Estimates, from a fitted model

# ML-estimated melting temperature [K]; ML-estimated bulk modulus [GPa]
Ga8Se3: 670, 50
P21/c AgOZrN: 1800, 148
Co5Ge3: 1300, 183
cerium monocarbide (Pnma): 2100, 86
P-62m Cu7Ga2: 1100, 131
C2O: 550, 12.9
CaBe2: 1300, 55
Pna21 LaLiTe2: 1500, 36.7
Fd-3m CuNa: 610, 26.1
BeGeAs2: 1400, 78
Rb1.6K0.4Te: 1000, 13.0
Zr2Lu2S7: 1800, 75
sulphur difluoride: 240, 9.9
OCl: 160, 6.7
Sc4H4Pd: 1300, 91
BeHgI4: 610, 14.1
GaH9O3: 300, 9.5
Ta2Ba2O7: 2000, 106
Ga2KI7: 530, 10.3
CuPd2Sb: 1200, 134
Ir4O5: 1700, 271
BSCl: 440, 9.5
PrRb3Br6: 970, 13.2
MoBr4O: 440, 12.9